Estimates for ideal, clean interfaces

Formula	Method	Remark	Work of separation per unit area [J/m^2]
terbium arsenide (100)/rubidium iodide (110) interface	ML-estimated r2SCAN+rVV10	this method failed a lab check: work of separation	0.33
Pt2Ge3(001)/zirconium carbide (100) interface	ML-estimated r2SCAN+rVV10	-	2.19
indium monotelluride (100)/pentatungsten trisilicide (100) interface	ML-estimated r2SCAN+rVV10	-	1.57
Sb2Te(0001)/manganese arsenide (10-11) interface	ML-estimated r2SCAN+rVV10	-	0.88
SRO(010)/protactinium(110) interface	ML-estimated r2SCAN+rVV10	-	6.28
bismuth oxytelluride (103)/MgBe2N2(0001) interface	ML-estimated r2SCAN+rVV10	-	0.71
P21/m ZrSe3(001) on R-3c NdAlO3(01-12)	ML-estimated r2SCAN+rVV10	-	0.62
silver(111)/thorium monoselenide (100) interface	ML-estimated r2SCAN+rVV10	-	1.32